Surrogate-model predictions

m-HfO2, F–Na complex (F(i)–Na(i)) by ML-HSE -> association energy (positive if bound) for neutral pair from neutral constituents 4.9 eV